Estimated by a model fitted to DFT

When P6322 nickel nitride (0001) with a Fm-3m diiridium phosphide (111) overlayer is calculated with estimated r2SCAN+rVV10, the work of separation per unit area is 3.97 J m⁻².

We ran estimated r2SCAN+rVV10 on R3m molybdenum disulfide (0001) with a P63mc aluminum nitride (0001)A overlayer and found that its work of separation per unit area is 0.63 J m⁻².

We ran estimated r2SCAN+rVV10 on Fm-3m cobalt disilicide (111) with a P6/mmm niobium diboride (0001) overlayer and found that its work of separation per unit area is 4.53 J m⁻².

We ran estimated r2SCAN+rVV10 on P-43m Cu3VS4(110) with a Pnma Ca3SiO(100) overlayer and found that its work of separation per unit area is 1.65 J m⁻².

We ran estimated r2SCAN+rVV10 on Fm-3m Al(111) on Fm-3m Co2MnSn(111) and found that its work of separation per unit area is 3.99 J m⁻².

When P63/mmc potassium bismuthide (0001) with a Cmmm Ta5B6(010) overlayer is calculated with estimated r2SCAN+rVV10 (remark: this method failed a lab check: work of separation), the work of separation per unit area is 0.91 J m⁻².

We ran estimated r2SCAN+rVV10 on R-3c alumina(0001) with a Pm-3m ScPt(110) overlayer (remark: this method failed a lab check: work of separation) and found that its work of separation per unit area is 1.93 J m⁻².

We ran estimated r2SCAN+rVV10 on R32 nickel subsulfide (10-11) with an I41/amd tin(110) overlayer and found that its work of separation per unit area is 1.42 J m⁻².

We ran estimated r2SCAN+rVV10 on P-3m1 dititanium oxide (0001) with a P-6m2 tantalum nitride (10-10) overlayer and found that its work of separation per unit area is 4.69 J m⁻².

When F-43m GaSb(100) on Pm-3m RbCaF3(110) is calculated with estimated r2SCAN+rVV10, the work of separation per unit area is 0.48 J m⁻².

We ran estimated r2SCAN+rVV10 on Fm-3m PtSn2(110) with a Fm-3m titanium nitride (100) overlayer and found that its work of separation per unit area is 1.03 J m⁻².

When P63/mmc molybdenum disulfide (0001) with a P63/mmc Ta4AlC3(0001) overlayer is calculated with estimated r2SCAN+rVV10 (remark: this method failed a lab check: work of separation), the work of separation per unit area is 2.11 J m⁻².